# Learned estimates of DFT results for known or invented materials (not first-principles results)

We ran ML-r2SCAN+rVV10 on a Pnma dinickel silicide (001)/F-43m boron phosphide (110) stack (remark: this method failed a lab check) and found that its work of separation is 2.69 J/m².
We ran ML-HSE06 on Br on O's site in Lu3Ga5O12 (space group Ia-3d) (remark: further charges may be stable) and found that its transition level above valence band (+1/0) is 4.99 eV.
When a vacant Se site in Lu₂Se₃ (space group Ia-3) (in the growth regime where the defect forms most readily) is calculated with ML-r2SCAN with HSE06 band edges (remark: further charges may be stable), the formation energy with Fermi level in mid gap is 1.18 eV.
We ran ML-r2SCAN with HSE06 band edges on Cr replacing Li in Pb₃Li₁₄Rb₂O₁₄ (space group Immm) (remark: further charges may be stable) and found that its transition level above valence band (0/-1) is 3.04 eV.
We ran ML-r2SCAN on a neutral vacant Te site in RhSr₈Te₅ (space group I-4) (Te-rich chemical potentials) and found that its defect formation energy is 4.32 eV.
We ran ML-r2SCAN on the (0 0 1) face of HfTa₄SiSb₂ (space group I4/mcm) and found that its surface energy is 1.73 J/m2.
When the (1 0 0) face of SnZnNi₂Te₂S₂ (space group C2) is calculated with ML-r2SCAN, the ionization energy is 4.96 eV.
We ran ML-r2SCAN on RuGa₂Cr₄CN₃ (space group R3m) and found that its estimated band gap is 0.00 eV.